Surrogate-model predictions for known or invented materials (not calculations)

Al3(SeO3)4F [P63mc], (10-10) surface | ML-r²SCAN | ionization energy: 7.2 eV
Fm-3m Pd(110) on R-3m Sb2Te3(0001) | ML-r²SCAN+rVV10 (remark: this method failed a lab check) | work of separation: 2.4 J/m²
rhombohedral Ra3Mn2O8 [#166] | ML-r²SCAN+U | estimated band gap: 2.1 eV
β-NaFeO2-type LiGaO2 (100) covered by Re (0001) | ML-r²SCAN+rVV10 (remark: this method failed a lab check) | work of separation: 2.2 J/m²
R3m GeTe(11-20) on I-42d CuAlS2(101) | ML-r²SCAN+rVV10 with HSE06 band edges | valence offset (film less substrate): 1.1 eV
triclinic La3Lu4ScMn3P8Ir [#1] | ML-r²SCAN | estimated band gap: 0.0 eV
La6BiO12 [R-3] | ML-r²SCAN (remark: without LO-TO splitting) | top optical phonon: 571 cm-1
Pnma LaYO3(100) on Pm-3m BaSnO3(100), fit 4 | ML-r²SCAN+rVV10 with HSE06 band edges | valence offset (film less substrate): 0.5 eV
Ni3Cu on amorphous SiO2 | ML-r²SCAN (remark: a learned potential made the glass; this method failed a lab check) | effective work function: 4.3 eV
MoNi3/GaAs (110) interface | ML-r²SCAN | interface energy: 1.0 J/m²
monoclinic Ra2SrNpO6 [#8], O vacancy | ML-r²SCAN with HSE06 band edges (remark: further charges may be stable) | transition level above valence band (0/-1): 3.5 eV
hexagonal ErV3B2(10-10) slab [#191] | ML-RPBE | adsorption energy of CH3 by RPBE: -0.2 eV
tetragonal Mg2CdZn2Se5 [#119] | ML-r²SCAN | shear modulus: 21 GPa
orthorhombic LaAg2ZnIn [#44] | ML-r²SCAN | shear modulus: 17 GPa
TiPd2Cu [I4/mmm] | ML-r²SCAN | bulk modulus: 188 GPa
monoclinic Pd4CuSb [#12] | ML-r²SCAN | mean linear thermal expansion at 300 K: 15 ppm/K